ML estimates for possibly hypothetical materials.

| formula | method | Gibbs free energy of grain boundary segregation [eV] |
|---|---|---|
| Be dissolved in Cu at 900 K | ML-r2SCAN | -0.4 |
| Ti in an hcp Co matrix (T = 850 K) | ML-r2SCAN | -0.3 |
| Fe dissolved in Co at 600 K | ML-r2SCAN | -0.2 |
| F dissolved in Ag at 600 K | ML-r2SCAN | -0.6 |
| Ca dissolved in Mo at 750 K | ML-r2SCAN | -1.4 |
| Sc dissolved in Cu at 800 K | ML-r2SCAN | -0.8 |
| Ta in W at 500 K | ML-r2SCAN | -0.2 |
| I dissolved in Al at 550 K | ML-r2SCAN | -1.8 |
| Ti dissolved in Au at 850 K | ML-r2SCAN | -0.1 |
| Ba in Al at 500 K | ML-r2SCAN | -2.3 |
| Mo dissolved in Ti at 800 K | ML-r2SCAN | -0.4 |
| H dissolved in Ta at 400 K | ML-r2SCAN | -0.6 |
| Zr dissolved in Ni at 400 K | ML-r2SCAN | -1.2 |
| La dissolved in Ti at 500 K | ML-r2SCAN | -0.5 |
| Hg dissolved in Ru at 850 K | ML-r2SCAN | -0.9 |
| Br dissolved in Pt at 800 K | ML-r2SCAN | -0.9 |
| S dissolved in W at 600 K | ML-r2SCAN | -2.9 |
| F in Ag at 400 K | ML-r2SCAN | -0.7 |
| Tl dissolved in Cu at 750 K | ML-r2SCAN | -0.7 |
| Au dissolved in Pd at 600 K | ML-r2SCAN | -0.2 |
| Te in Pt at 600 K | ML-r2SCAN | -0.8 |
| Hg dissolved in Mo at 500 K | ML-r2SCAN | -1.3 |
| Hg dissolved in Ir at 600 K | ML-r2SCAN | -1.0 |
| I dissolved in Au at 400 K | ML-r2SCAN | -0.8 |